Output of a DFT surrogate for possibly hypothetical materials:

With ML-r²SCAN+rVV10, we obtain for Au(111) in contact with MgF2(100) (rutile structure) (remark: this method failed a lab check) a work of separation W_sep of 0.3 J/m2.
With ML-r²SCAN with HSE06's shift, we obtain for amorphous silicon boron phosphorus oxide (Si0.59B0.35P0.06O1.855) (remark: a learned potential made the glass; this method failed a lab check) a predicted Tauc gap of 8.1 eV.
Calculations on the H interstitial (H(i)) in dicalcium stannide (Ca2Sn) (Pnma) with ML-HSE06 (remark: further charges may be stable) yield a transition level ε(1-/0) measured from the VBM of 0.0 eV.
Calculations on Ag2TeS (Cm) with ML-r²SCAN+rVV10 (remark: without LO-TO splitting) yield a highest Γ-point phonon frequency of 297 1/cm.